ML-r²SCAN with HSE06's shift gives 78Nb2O5·15Ga2O3·7Ta2O5 glass (remark: a learned potential made the glass; this method failed a lab check) a predicted optical band gap (Tauc) of 4.23 eV. ML-r²SCAN with HSE06's shift gives Si0.49Zr0.3Al0.21O0.758N0.758 glass (remark: a learned potential made the glass; this method failed a lab check) a predicted optical band gap (Tauc) of 3.71 eV. ML-r²SCAN with HSE06's shift gives Hf0.52B0.25Ba0.23O0.875N0.514 glass (remark: a learned potential made the glass; this method failed a lab check) a predicted optical band gap (Tauc) of 3.70 eV. ML-r²SCAN with HSE06's shift gives amorphous Te73La27 oxynitride with 18% N (remark: a learned potential made the glass; this method failed a lab check) a predicted optical band gap (Tauc) of 3.29 eV. ML-r²SCAN with HSE06's shift gives 75.8HfO2-16.8Al2O3-7.5La2O3 glass (mol%) (remark: a learned potential made the glass; this method failed a lab check) a predicted optical band gap (Tauc) of 5.66 eV. ML-r²SCAN with HSE06's shift predicts that 77.3HfO2-12.3Y2O3-10.4Ta2O5 glass (mol%) (remark: a learned potential made the glass; this method failed a lab check) has a predicted optical band gap (Tauc) of 5.08 eV. ML-r²SCAN with HSE06's shift gives amorphous As23Si9Ge11Se57 (remark: a learned potential made the glass; this method failed a lab check) a predicted optical band gap (Tauc) of 1.66 eV. ML-r²SCAN with HSE06's shift gives amorphous Hf15Se6S44Te35 (remark: a learned potential made the glass; this method failed a lab check) a predicted optical band gap (Tauc) of 0.98 eV. ML-r²SCAN with HSE06's shift gives Hf0.83Zr0.17O0.959N0.694 glass (remark: a learned potential made the glass; this method failed a lab check) a predicted optical band gap (Tauc) of 3.29 eV. ML-r²SCAN with HSE06's shift gives Hf0.57Mg0.43O0.497N0.715 glass (remark: a learned potential made the glass; this method failed a lab check) a predicted optical band gap (Tauc) of 3.25 eV. ML-r²SCAN with HSE06's shift gives Zr0.72Hf0.13Al0.12Ti0.03O1.011N0.619 glass (remark: a learned potential made the glass; this method failed a lab check) a predicted optical band gap (Tauc) of 3.27 eV. ML-r²SCAN with HSE06's shift predicts that amorphous Zr83Te17 oxide (remark: a learned potential made the glass; this method failed a lab check) has a predicted optical band gap (Tauc) of 4.31 eV. ML-r²SCAN with HSE06's shift predicts that 57.5Y2O3-23.6SiO2-18.9ZrO2 glass (mol%) (remark: a learned potential made the glass; this method failed a lab check) has a predicted optical band gap (Tauc) of 5.48 eV. ML-r²SCAN with HSE06's shift gives Hf0.88Mg0.12O1.742N0.092 glass (remark: a learned potential made the glass; this method failed a lab check) a predicted optical band gap (Tauc) of 4.73 eV. ML-r²SCAN with HSE06's shift predicts that 83ZrO2-17Al2O3 glass (mol%) (remark: a learned potential made the glass; this method failed a lab check) has a predicted optical band gap (Tauc) of 5.23 eV. ML-r²SCAN with HSE06's shift predicts that a-Si33La3.4Zr1.1O40.6N21.9 (remark: a learned potential made the glass; this method failed a lab check) has a predicted optical band gap (Tauc) of 4.67 eV. ML-r²SCAN with HSE06's shift gives amorphous Si82Ca12Al6 oxynitride with 20% N (remark: a learned potential made the glass; this method failed a lab check) a predicted optical band gap (Tauc) of 5.82 eV. ML-r²SCAN with HSE06's shift gives W9Si35P21Se35 glass (remark: a learned potential made the glass; this method failed a lab check) a predicted optical band gap (Tauc) of 1.64 eV. ML-r²SCAN with HSE06's shift gives Sb66Se34 glass (remark: a learned potential made the glass; this method failed a lab check) a predicted optical band gap (Tauc) of 0.41 eV. ML-r²SCAN with HSE06's shift predicts that amorphous Si87B13 oxynitride with 33% N (remark: a learned potential made the glass; this method failed a lab check) has a predicted optical band gap (Tauc) of 5.39 eV. ML-r²SCAN with HSE06's shift predicts that amorphous La41Si27B18Ni14 oxide (remark: a learned potential made the glass; this method failed a lab check) has a predicted optical band gap (Tauc) of 5.33 eV. ML-r²SCAN with HSE06's shift predicts that 37.9Al2O3-55.2TiO2-6.9HfO2 glass (mol%) (remark: a learned potential made the glass; this method failed a lab check) has a predicted optical band gap (Tauc) of 4.25 eV. ML-r²SCAN with HSE06's shift predicts that 54.9HfO2-35.2ZrO2-9.9Ta2O5 glass (mol%) (remark: a learned potential made the glass; this method failed a lab check) has a predicted optical band gap (Tauc) of 4.96 eV. ML-r²SCAN with HSE06's shift predicts that Ge7As13Se64S16 glass (remark: a learned potential made the glass; this method failed a lab check) has a predicted optical band gap (Tauc) of 1.70 eV. ML-r²SCAN with HSE06's shift predicts that Hf0.83Zr0.17O1.53N0.313 glass (remark: a learned potential made the glass; this method failed a lab check) has a predicted optical band gap (Tauc) of 3.94 eV. ML-r²SCAN with HSE06's shift gives Si78Sb22 glass (remark: a learned potential made the glass; this method failed a lab check) a predicted optical band gap (Tauc) of 0.93 eV. ML-r²SCAN with HSE06's shift gives 34.4B2O3-47.3SiO2-18.3Na2O glass (mol%) (remark: a learned potential made the glass; this method failed a lab check) a predicted optical band gap (Tauc) of 6.86 eV. ML-r²SCAN with HSE06's shift gives 44Al2O3-31.3ZrO2-19.4GeO2-5.2Y2O3 glass (mol%) (remark: a learned potential made the glass; this method failed a lab check) a predicted optical band gap (Tauc) of 5.46 eV. ML-r²SCAN with HSE06's shift predicts that As31Sb25Te8Se36 glass (remark: a learned potential made the glass; this method failed a lab check) has a predicted optical band gap (Tauc) of 1.00 eV. ML-r²SCAN with HSE06's shift predicts that amorphous Sb oxynitride with 16% N (remark: a learned potential made the glass; this method failed a lab check) has a predicted optical band gap (Tauc) of 3.13 eV. ML-r²SCAN with HSE06's shift predicts that amorphous Si56Zr36Sr8 oxide (remark: a learned potential made the glass; this method failed a lab check) has a predicted optical band gap (Tauc) of 5.75 eV. ML-r²SCAN with HSE06's shift gives Ga27As25S48 glass (remark: a learned potential made the glass; this method failed a lab check) a predicted optical band gap (Tauc) of 1.77 eV.